Formula & Symmetry & Theory & Mean electron effective mass [electron masses] \\
\hline
thallium tungsten oxide (Tl6WO12) & No. 15 & ML-DFT-r2SCAN & 0.193 \\